In place of calculations or measurements, all entries below give a machine-learned model's estimate of what the named method would yield. Some random noise has been added.

As for a complex of one Sb atom in place of a host O atom and the W interstitial at nearest-neighbour separation in fluorite CeO2, the binding energy (separated minus paired, all defects neutral) with ML-estimated HSE06 comes out at about 1.3 eV.
The short answer is that the ML-estimated r2SCAN relaxed work of separation (impurity left on the energetically preferred surface) for GaN(10-10) (wurtzite structure) coated with Sn(100), with 9.6 F atoms per square nanometre at the boundary (remark: not checked against measurements) is about 1.4 J/m².
The ML-estimated HSE06 value of the neutral-pair binding energy for a pair of adjacent defects in SiGe, ordered as zinc blende (the real alloy is random) comprising substitutional Au on the Si site and an interstitial Mn atom is 1.66 eV.
Turning to interstitial F sitting between the Nb6C5 film and the Si(111) surface (remark: an idealized interface), the ML-estimated r2SCAN bulk-to-interface segregation energy amounts to about -1.12 eV.
The ML-estimated HSE06 neutral-pair binding energy (positive when the pair is more stable than its separate neutral parts) for one Zr atom in an interstitial position immediately neighbouring substitutional Be on the Si site in 3C-SiC is about 7.0 eV.
The entry for the Sb-on-Ge substitution at the interface of Ge(110) with an overlayer of ScSi (CrB type) (remark: an idealized interface) records the ML-estimated r2SCAN segregation energy (negative when the best interface site is more stable than a site inside the semiconductor) as -1.5 eV.
The ML-estimated r2SCAN result for the interface segregation energy (lowest-energy interface site minus semiconductor bulk site) of an extra Co atom between lattice sites at the boundary between Si(001) and a film of amorphous Al0.6Nd0.4O1.5 (remark: an idealized interface; a learned potential made the glass) is about -0.2 eV.
ML-estimated HSE06 predicts the defect-defect binding energy for a vacancy on the Sn sublattice and Pd substituting for Sn side by side in SnO2 (P42/mnm) (remark: all defects neutral) to be 0.7 eV.
Property: impurity-modified work of separation; system: a layer of Sn(100) on a substrate of Fe2P-type Pd2Si(11-21) with Cl at a coverage of 1.08 ML sandwiched between them (remark: not checked against measurements); ML-estimated r2SCAN value: 0.8 J/m².
What does ML-estimated HSE06 give for the neutral complex binding energy of Sb at a site normally held by Mo with H substituting for Mo as its nearest neighbour in monolayer MoTe2? 1.3 eV.
